{"compound": "amorphous Nb0.9Sm0.1O2.4 on 4H-SiC", "method": "ML-r²SCAN with hybrid band edges", "remark": "a learned potential made the glass; this method failed a lab check; 4f levels left out", "conduction-edge offset (insulator minus the semiconductor) [eV]": -0.19}
{"compound": "KAgHfTe₃", "space_group": "P2₁/m", "method": "ML-DFT (r2SCAN)", "incompressibility [GPa]": 24.5}